Output of a DFT surrogate for materials that may not exist (not simulated directly):

| formula | symmetry | method | elastic constant (C11) [GPa] |
|---|---|---|---|
| ZnScNb2N5 (zinc scandium niobium nitride) | #2 | ML-DFT-r2SCAN | 328 |
| Sr-Mg-Sn-Co compound SrMg2SnCo | #107 | ML-DFT-r2SCAN | 87 |
| C4H4SrN6S4 | #15 | ML-r2SCAN+rVV10 | 37 |
| As1 Cu2 La4 Sn1 | #10 | ML-DFT-r2SCAN | 83 |
| HgF3 (mercury fluoride) | #59 | ML-DFT-r2SCAN | 70 |
| Cu1 Fe1 Mn4 Y10 Zn5 | #38 | ML-DFT-r2SCAN | 103 |
| La-Zr-Zn compound LaZr2Zn3 | #123 | ML-DFT-r2SCAN | 110 |
| Zn13GaCo2B (zinc gallium cobalt boride) | #121 | ML-DFT-r2SCAN | 175 |
| Al2 Pd4 Si1 Y1 | #160 | ML-DFT-r2SCAN | 213 |
| Tb-Ga-Al compound TbGa4Al8 | #139 | ML-DFT-r2SCAN | 123 |
| Li2TaS3 | Fddd | ML-DFT-r2SCAN | 117 |
| Al4 Ge1 Se7 | #7 | ML-r2SCAN+rVV10 and r2SCAN | 57 |
| Ti-Nb-Pd compound Ti2NbPd8 | #12 | ML-DFT-r2SCAN | 277 |
| Al4 Ir1 Mg3 Pd3 Ti4 | #31 | ML-DFT-r2SCAN | 203 |
| C12 K3 Si2 | #31 | ML-DFT-r2SCAN | 326 |
| Hf3YIn4 | P4/mmm | ML-DFT-r2SCAN | 153 |
| Cs3RbPtTe (cesium rubidium platinum telluride) | #31 | ML-r2SCAN+rVV10 | 27 |
| Ba2DyCu3Sb7 | Pmm2 | ML-DFT-r2SCAN | 95 |
| RbBaNbS4 (rubidium barium niobium sulfide) | #62 | ML-r2SCAN+rVV10 | 40 |
| Ca4V4O11 (calcium vanadium oxide) | #6 | ML-r2SCAN+U and HSE06 | 275 |
| Am1 O6 Se1 V1 | #163 | ML-r2SCAN+U | 275 |
| Ba-Os-Sc compound BaOs2Sc2 | #139 | ML-DFT-r2SCAN | 137 |
| Sr2InNi4Ge3 | P-4m2 | ML-DFT-r2SCAN | 147 |
| SmTa2Si2 (samarium tantalum silicide) | #139 | ML-DFT-r2SCAN | 188 |